Estimates, from a fitted model

# ML-estimated formation enthalpy [eV/atom]; ML-estimated total thermal conductivity [W/(cm K)]; ML-estimated Young modulus [GPa]; ML-estimated bulk modulus B [gigapascals]
LiGe₂: -0.19 0.090 66 52
C₂IrO₅: -1.1 0.056 51 35
Sn2Pd7: -0.51 0.286 165 170
I₆NdTl₃: -1.0 0.00288 18.5 16
BaV0.6Fe1.4S2.76Se0.2: -1.3 0.0122 74 55
CaGeN₂: -0.8 0.134 164 130
CoV: -0.18 0.372 187 200
Ba₃Mn₃GeI₆Cl₂: -1.5 0.00458 29.1 24